# Predictions of a model fitted to DFT

Q: What does ML-r2SCAN+rVV10 give for orthorhombic HfGeSe3 in Pnma?
A: The electron effective mass is 0.61 electron masses.